ML-r2SCAN+rVV10 with HSE06 band edges predicts that cubic Ca3BiN (100) on a hexagonal BeO (11-20) substrate has a valence offset (film less substrate) of 5.58 eV. ML-HSE06 hybrid DFT predicts that NiRa2F9 in #5 has an electronic permittivity of 2.80. ML-r2SCAN+rVV10 gives HgGaAlSe4 in #82 a formation energy of -0.70 eV per atom. ML-r2SCAN meta-GGA predicts that BeCu/a-ZrO2 (remark: a learned potential made the glass; this method failed a lab check) has an effective work function of 3.81 eV. ML-r2SCAN+rVV10 with HSE06 band edges predicts that Pnma BiCuS2(001) on I-42m NiSi3P4(102) has a valence offset (film less substrate) of -0.70 eV. ML-r2SCAN meta-GGA predicts that InCo3N4 in #26 has an estimated band gap of 0.00 eV. ML-HSE06 hybrid DFT gives an iron dopant on a gallium site (FeGa) in GaAs in #216 (remark: further charges may be stable) a transition level above valence band (+1/0) of 0.01 eV. ML-HSE06+SOC predicts that GaAs0.6875P0.3125/In0.0625Ga0.9375As on GaAs(001) (remark: this method failed a lab check) has a hole barrier from the first layer into the second of -0.12 eV. an ML model of a dielectric-dependent hybrid+SOC gives the junction between β-Al0.25In0.5Ga1.25O3 and β-(InxGa1−x)2O3 (x = 0.25), pseudomorphic on β-Al0.5Ga1.5O3(001) (remark: this method failed a lab check) an electron barrier from the first layer into the second of -0.14 eV. ML-r2SCAN+rVV10 gives MgNi9Sn4As6Pd2 in #59 an estimated band gap of 0.00 eV. ML-r2SCAN with HSE06 band edges predicts that Se on O's site in YGaO2Se in Cmc21 (remark: further charges may be stable) has a transition level above valence band (+1/0) of 0.46 eV. an ML model of the study of a defect (r2SCAN+rVV10, against HSE06's band edges, with one trapped carrier's self-interaction removed) gives a magnesium dopant on an indium site (MgIn) in Ba4In2Te2Se5 in #127 (remark: further charges may be stable) a defect's formation energy in mid-gap, under the growth that favours it of -0.09 eV. ML-r2SCAN+rVV10 with HSE06 band edges predicts that P3221 SiO2(01-11) on I41/a BaMoO4(101) has a valence offset (film less substrate) of -0.57 eV. an ML model of a dielectric-dependent hybrid+SOC gives CaZr0.25Hf0.75O3/BiSc0.5Lu0.5O3 on SrTiO3(001) (remark: this method failed a lab check) a hole barrier from the first layer into the second of -1.36 eV. ML-r2SCAN with HSE06's shift predicts that a-Si–Ta–Na–O (19.7 at.% Si, 8.3 at.% Ta, 7.9 at.% Na and 64.1 at.% O) (remark: a learned potential made the glass; this method failed a lab check) has an estimated Tauc gap of 5.24 eV. ML-HSE06 hybrid DFT predicts that the (110) surface of YN in Fm-3m (from the bulk band edges) has an ionization energy of 3.65 eV.